Machine-learning estimates, not calculations

| Formula | Functional | W_sep [J m-2] |
|---|---|---|
| orthorhombic BaTiO3(010) deposited on YPtSb(110) | ML-estimated r2SCAN+rVV10 | 1.4 |
| Pm-3m HoMg(100) on I4/mcm Mo5Ge3(110) | ML-estimated r2SCAN+rVV10 | 3.25 |